# Estimates from a network trained on simulations for materials that may not exist

| compound | space group | theory | static k value |
|---|---|---|---|
| CaPdPt2O6 | Cmmm | ML-DFT (r2SCAN) | 12.7 |